Surrogate-model predictions

hexagonal TaSi₂(101̄0) deposited on monoclinic TiS₃(001)
functional: ML-predicted r2SCAN+rVV10
remark: this method failed a lab check: work of separation
work of separation: 1.94 J/m²

trigonal SiTe₂(101̄0) deposited on rhombohedral PdCoO₂(0001)
functional: ML-predicted r2SCAN+rVV10
work of separation: 2.66 J/m²

orthorhombic TiB(101) deposited on hexagonal Ti₂AlN(0001)
functional: ML-predicted r2SCAN+rVV10
work of separation: 4.77 J/m²

cubic NdPt₂(100) deposited on orthorhombic GdScO₃(100)
functional: ML-predicted r2SCAN+rVV10
remark: this method failed a lab check: work of separation
work of separation: 1.93 J/m²

V(110) on ZrSi(210) (FeB structure)
functional: ML-predicted r2SCAN+rVV10
remark: this method has passed no lab check, and failed one on pairs that react
work of separation: 3.8 J/m²

Os(0001) on Sr-ended SrMoO3(001) (cubic perovskite structure)
functional: ML-predicted r2SCAN+rVV10
remark: this method has passed no lab check, and failed one on pairs that react
work of separation: 1.44 J/m²

I-42d CdSnAs2(110) on R-3m B(11-20)
functional: ML-predicted r2SCAN+rVV10
work of separation: 1.55 J/m²

tetragonal NbPd₃(101) deposited on cubic Fe(111)
functional: ML-predicted r2SCAN+rVV10
work of separation: 5.27 J/m²

Nb(110)/ScN(001)
functional: ML-predicted r2SCAN+rVV10
remark: this method failed its lab check
work of separation: 2.14 J/m²

hexagonal NiSb(101̄1) deposited on cubic CdS(100)
functional: ML-predicted r2SCAN+rVV10
remark: this method failed a lab check: work of separation
work of separation: 1.43 J/m²

orthorhombic NiGe(001) deposited on cubic PdCu₃(100)
functional: ML-predicted r2SCAN+rVV10
work of separation: 3.02 J/m²

Cmcm ZrSi2(001) on Fm-3m Xe(110)
functional: ML-predicted r2SCAN+rVV10
remark: this method failed a lab check: work of separation
work of separation: 0.19 J/m²

cubic Nb(110) deposited on rhombohedral CuInO₂(011̄2)
functional: ML-predicted r2SCAN+rVV10
remark: this method failed a lab check: work of separation
work of separation: 2.61 J/m²

TaN(101̄1) [P6̄2m] deposited on orthorhombic AlGaN₂(100) [wurtzite (11-20)]
functional: ML-predicted r2SCAN+rVV10
remark: this method failed a lab check: work of separation
work of separation: 2.43 J/m²

monoclinic As₂Te₃(100) deposited on cubic Rb₂O(110)
functional: ML-predicted r2SCAN+rVV10
work of separation: 0.65 J/m²

Zr(0001)/α-silicon nitride-structured Si₃N₄(101̄0)
functional: ML-predicted r2SCAN+rVV10
remark: this method failed its lab check
work of separation: 3.57 J/m²